Estimates from a network trained on simulations for known or invented materials.

ML-r²SCAN+rVV10 with HSE06 band edges run on rhombohedral NdAlO3(10-14)/rhombohedral Al2O3(0001) heterojunction (remark: 4f levels left out) finished: valence band offset E_v(NdAlO3) − E_v(Al2O3) = 0.14 eV